Rough figures, taken from calculations and perturbed at random

[approximate HSE06 hybrid DFT] beta-Ga2O3 in #12, nearest-neighbor Li_Ga–Li_Ga pair: binding energy for Li_Ga^× + Li_Ga^× ⇌ (Li_Ga–Li_Ga)^× (isolated defects minus complex) = 2.04 eV
[approximate HSE06 hybrid DFT] 2H-AlN, nearest-neighbor Ca_Al–Ge_Al pair: binding energy for Ca_Al′ + Ge_Al^• ⇌ (Ca_Al–Ge_Al)^× (isolated defects minus complex) = 0.42 eV
[approximate HSE06 hybrid DFT] wurtzite GaN in #186, nearest-neighbor As_N–Sc_Ga pair: binding energy for As_N^• + Sc_Ga^× + h⁺ ⇌ (As_N–Sc_Ga)^•• (isolated defects minus complex) = 0.23 eV
[approximate HSE06 hybrid DFT] monoclinic ZrO2 in #14, nearest-neighbor N_O–Ti_Zr pair: binding energy for N_O′ + Ti_Zr′ ⇌ (N_O–Ti_Zr)′′ (isolated defects minus complex) = -0.39 eV
[approximate HSE06 hybrid DFT] zincblende AlAs, nearest-neighbor Te_As–V_As pair (remark: the host may rearrange around Te_As–v_As(-1); Te_As–v_As can rearrange into a lower defect): binding energy for Te_As^• + V_As′ + e⁻ ⇌ (Te_As–V_As)′ (isolated defects minus complex) = 0.99 eV
[approximate HSE06 hybrid DFT] m-HfO2, nearest-neighbor Sc_Hf–W_Hf pair: binding energy for Sc_Hf′ + W_Hf^× ⇌ (Sc_Hf–W_Hf)′ (isolated defects minus complex) = 0.25 eV
[approximate HSE06 hybrid DFT] hexagonal La2O3 in #164, nearest-neighbor V_O–V_O pair: binding energy for V_O^• + V_O^• ⇌ (V_O–V_O)^•• (isolated defects minus complex) = -0.12 eV
[approximate HSE06 hybrid DFT] tetragonal SrTiO3 in #140, nearest-neighbor V_O–V_Sr pair (remark: sensitive to the host's soft mode; the perfect host can distort, which the reference lacks; the host may rearrange around v_O–v_Sr(+2); the host may rearrange around v_Sr(0)): binding energy for V_O^•• + V_Sr^× ⇌ (V_O–V_Sr)^•• (isolated defects minus complex) = 0.24 eV
[approximate HSE06 hybrid DFT] α-Al2O3 in #167, nearest-neighbor Mg_Al–Zr_Al pair: binding energy for Mg_Al′ + Zr_Al^• ⇌ (Mg_Al–Zr_Al)^× (isolated defects minus complex) = 0.63 eV
[approximate HSE06 hybrid DFT] c-Si, nearest-neighbor In_Si–F_i pair: binding energy for E_F = E_v + E_g/2 (isolated defects minus complex) = 0.5 eV
[approximate HSE06 hybrid DFT] 2H-MoS2 in P63/mmc, F on S's site next to Nb on Mo's site: binding energy for neutral pair from neutral constituents (isolated defects minus complex) = 1.81 eV
[approximate HSE06 hybrid DFT] beta-Si3N4 in #176, nearest-neighbor C_N–Mg_Si pair (remark: C_N–Mg_Si can rearrange into a lower defect): binding energy for C_N^• + Mg_Si^× + h⁺ ⇌ (C_N–Mg_Si)^•• (isolated defects minus complex) = 0.65 eV